Q: What does ML-r2SCAN with HSE06 band edges give for Be5Au/GaAs (100) (remark: this method failed a lab check)?
A: The φBn is 0.7 eV.

Q: What does ML-r2SCAN with HSE06 band edges give for Ti3SiC2/Si (111), with Al segregated at the interface (remark: this method failed a lab check)?
A: The φBn is 0.5 eV.

Task: estimate the ML-r2SCAN with HSE06 band edges result for AuZn/ZnO (000-1) (remark: this method failed a lab check).
Answer: φBn 0.2 eV

Q: What does ML-r2SCAN with HSE06 band edges give for Ti5Ge3/Ge (100) (remark: this method failed a lab check)?
A: The φBn is 0.6 eV.

Task: estimate the ML-r2SCAN with HSE06 band edges result for Mo2C/diamond (111) (remark: this method failed a lab check).
Answer: φBn 4.3 eV

Q: What does ML-r2SCAN with HSE06 band edges give for ScRh3/Si (111), with Ti segregated at the interface (remark: this method failed a lab check)?
A: The φBn is 0.5 eV.

Q: What does ML-r2SCAN with HSE06 band edges give for Ni2Si/O-terminated diamond (111) (remark: this method failed a lab check)?
A: The φBn is 3.3 eV.

Q: What does ML-r2SCAN with HSE06 band edges give for YZn on GaN(0001) (remark: this method failed a lab check)?
A: The φBn is 0.8 eV.

Task: estimate the ML-r2SCAN with HSE06 band edges result for IrO2/AlGaN2 (10-10) (remark: this method failed a lab check).
Answer: φBn 2.4 eV

Q: What does ML-r2SCAN with HSE06 band edges give for MoP/GaAs (110) (remark: this method failed a lab check)?
A: The φBn is 0.6 eV.

Q: What does ML-r2SCAN with HSE06 band edges give for PdSn3 on ZnO(000-1) (remark: this method failed a lab check)?
A: The φBn is 0.3 eV.

Q: What does ML-r2SCAN with HSE06 band edges give for V2Ga5/H-terminated diamond (100) (remark: this method failed a lab check)?
A: The φBn is 4.9 eV.

Task: estimate the ML-r2SCAN with HSE06 band edges result for BeCo on 3C-SiC(001) (remark: this method failed a lab check).
Answer: φBn 0.4 eV

Task: estimate the ML-r2SCAN with HSE06 band edges result for MoIr on GaN(0001) (remark: this method failed a lab check).
Answer: φBn 1.6 eV

Task: estimate the ML-r2SCAN with HSE06 band edges result for RuGa/diamond (100) (remark: this method failed a lab check).
Answer: φBn 4.6 eV

Task: estimate the ML-r2SCAN with HSE06 band edges result for Y2Au/BeTe (001) (remark: this method failed a lab check).
Answer: φBn 1.0 eV